Surrogate-model predictions

1. Ba(110) on Pt-ended PtCoO2(0001) (delafossite structure): surrogate r²SCAN+rVV10 (remark: this method has passed no lab check, and failed one on pairs that react) work of separation 3.51 J/m²